Estimates, from a fitted model

compound | ML-estimated volume per atom [Å^3]
SrGeSnO5 is 13.48
Mg6AsH5Cl2N2 is 14.84
Rb3N is 44.1
YbZnSi is 19.59
As2Cu2H4SiO11 is 10.32
MgSnF6 is 13.50
Te7H4IOF8 is 19.33
ScH15O6N3Br3 is 11.15